Estimated by a model fitted to DFT

According to ML-estimated HSE06, Cl on Si's site next to Sc on Si's site in 4H-SiC has a complex binding energy with E_F at mid-gap of 1.03 eV.
According to estimated HSE06, Nb occupying one Ga site directly beside Ag at a site normally held by Ga in β-Ga2O3 has an energy gain upon Ag_Ga(-2) + Nb_Ga(+1) → Ag_Ga–Nb_Ga(-1) of 1.02 eV.
According to surrogate HSE06, interstitial F next to interstitial H in silicon has a binding energy in the neutral charge state of 2.07 eV.
At the ML-HSE06 level, the B_Hf-N_i pair in HfZrO4 (Pc) (an ordered alloy) shows a binding energy (positive if they attract) (Fermi level at the host's own trapped hole's level) of 2.85 eV.